A fitted model's guesses for real and hypothetical materials (not simulated directly).

Calculations on an oxygen vacancy in Li₈Sc₁₂Se₅O₂₅ [C2/m, no. 12] with ML-DD-RSH-CAM (remark: further charges may be stable) yield a (+/0) charge transition level above the VBM of 1.8 eV.

With ML-r2SCAN, we obtain for K2RbTe6Se6 [C2] (remark: without LO-TO splitting) a maximum zone-center phonon frequency (no LO-TO splitting) of 223 cm^-1.

With ML-r2SCAN+rVV10, we obtain for Cd₂In₂Se₅ [Pm, no. 6] an effective hole mass of 0.8 m0.

Calculations on R-3c AlF3(11-20) on Fm-3m NdSe(100) with ML-r2SCAN+rVV10 (remark: this method failed a lab check) yield a work of separation W_sep of 0.9 J/m2.

With ML-r2SCAN+rVV10 with HSE06 band edges, we obtain for the Sn (100)/1L MoSSe (Se side down) contact (remark: this method failed a lab check) an electron Schottky barrier of 0.8 eV.

Calculations on Pd₃Sn/GaAs (100) with ML-r2SCAN yield an interfacial energy σ of 0.6 J/m2.

With ML-r2SCAN, we obtain for the (101) surface of Sr2Ti5IrN6O2 [I4/mmm] a workfunction of 3.0 eV.

Calculations on Li₃SmAt₆ [C2/m, no. 12] with ML-r2SCAN+rVV10 (remark: 4f levels left out) yield a predicted bandgap of 3.0 eV.

With ML-r2SCAN+U, we obtain for ZnMoF5 [P21/c] an enthalpy of formation of -2.7 eV atom⁻¹.

Calculations on HfTiN [Cmmm, no. 65] with ML-r2SCAN, quasi-harmonic to first order yield a direction-averaged linear expansion coefficient α_L(300 K) computed with the r2SCAN functional of 6 ppm/°C.

With ML-r2SCAN+rVV10, we obtain for Pmc21 AlGaN2(100) [wurtzite (11-20)] on Pmc21 InAlN2(010) [wurtzite (10-10)] (remark: this method failed a lab check) a work of separation W_sep of 2.1 J/m2.

With ML-r2SCAN+rVV10 with HSE06 band edges, we obtain for Si (100) with a BaS₃ (001) overlayer, lattice match 3 a hole barrier from BaS₃ into Si of -0.8 eV.

Calculations on Pr₄In₆O₁₅ [P3̄m1, no. 164] with ML-r2SCAN, quasi-harmonic to first order yield a direction-averaged linear expansion coefficient α_L(300 K) computed with the r2SCAN functional of 9 ppm/°C.

Calculations on amorphous CaZrSiOx (Ca:Zr:Si = 35:33:32) with ML-r2SCAN+rVV10 (remark: a learned potential made the glass) yield a mass density (ρ) of 3.7 g cm⁻³.

With ML-r2SCAN+rVV10, we obtain for monolayer HfSe2 on TiS2 an unrelaxed separation energy per unit area of 0.2 J/m2.

With ML-r2SCAN, we obtain for Zr₂Au₆In [C2/m, no. 12] a compression modulus of 141 GPa.